{"formula": "As7CTi8", "sg": "Fm-3m", "xc": "ML-r²SCAN", "imaginary dielectric function ε_2 (interband only) at 5 eV": 10.6}
{"formula": "Br4Cu2Ni", "sg": "I-42m", "xc": "ML-r²SCAN+U+rVV10 shifted to the HSE06 gap", "photon energy hν at the 1 per micron onset of direct absorption [eV]": 2.26}
{"formula": "RaS3Sn", "sg": "Fd-3m", "xc": "ML-r²SCAN", "cohesive energy including spin-orbit coupling [eV/atom]": 3.91}
{"formula": "Sb20Ti19", "sg": "P1", "xc": "ML-r²SCAN", "theoretical density [g/cm³]": 6.72}
{"formula": "AsRhSb", "sg": "P21/c", "case": "substitutional tin on the arsenic site", "xc": "ML-r²SCAN with HSE06 band edges", "remark": "further charges may be stable", "E_c − ε(-1/0) [eV]": 0.55}
{"formula": "GaO6ReSr2", "sg": "Fm-3m", "xc": "ML-r²SCAN+U", "d ln M/d ln V": 0.13}
{"formula": "Ca7Cu17PtRh21", "sg": "P3", "xc": "ML-r²SCAN", "largest sphere-integrated spin magnetisation [μ_B]": 0.43}
{"formula": "CoSc2Zn", "sg": "P4/mmm", "xc": "ML-r²SCAN", "spectral reflectance R(λ) at 450 nm [%]": 44.5}